Estimated by a model fitted to DFT

Compound & Method & Remark & Ideal work of separation (W$_{sep}$) [J/m²] \\
\hline
hexagonal Cr$_2$AlC (0001)/cubic Si (111) interface & ML-r2SCAN+rVV10 & this method failed a lab check: work of separation & 3.88 \\